| formula | functional | remark | mean coordination number |
|---|---|---|---|
| amorphous Ga30Te58Se12 | ML-r²SCAN+rVV10 | a learned potential made the glass | 2.9 |
| a-Fe–Ti–P (41 at.% Fe, 40 at.% Ti and 19 at.% P) | ML-r²SCAN | a learned potential made the glass | 12.1 |
| melt-quenched amorphous Ga–Ge (23 at.% Ga and 77 at.% Ge) | ML-r²SCAN+rVV10 | a learned potential made the glass | 4.8 |
| amorphous Fe54Co25Hf21 | ML-r²SCAN | a learned potential made the glass | 12.6 |